Output of a DFT surrogate for known or invented materials (not first-principles results).

amorphous Hf77La23 oxynitride with 50% N / ML-r²SCAN+rVV10 (remark: a learned potential made the glass) / elastic modulus (E): 132 GPa